Machine-learning estimates, not calculations

Within ML-HSE06, a C_Hf substitution next to substitutional W on the Hf sublattice in m-HfO2 is found to have a binding energy (positive if they attract) (C_Hf(+1) + W_Hf(+2) → C_Hf–W_Hf(+3)) of 0.53 eV.

The 1NN complex of the Si-on-Al substitution with Sr on the Al sublattice in alpha-Al2O3 (R-3c) was studied in ML-HSE06, where its energy released by the reaction Si_Al(+1) + Sr_Al(-1) → Si_Al–Sr_Al(0) equals 0.67 eV.